Task: estimate the ML-r²SCAN result for triclinic C30H28B2N2O4 [No. 2].
Answer: vibrational Helmholtz energy A_vib at 600 K 141 meV/atom

Task: estimate the ML-HSE result for orthorhombic Zn4S3Cl2 [No. 36].
Answer: high-frequency polarizability α∞ 23.6 Å³ per formula unit

Task: estimate the ML-r2SCAN+rVV10 result for tetragonal CdZn2BeTe4 [No. 121] (evaluated at temperature T = 300 K).
Answer: median lifetime of heat-carrying phonons 76 ps

Q: What does ML-r²SCAN give for monoclinic Ca3YScNb3Ga24 [No. 12]?
A: The interband part of Im ε(ω) at a photon energy of 1.25 eV is 39.1.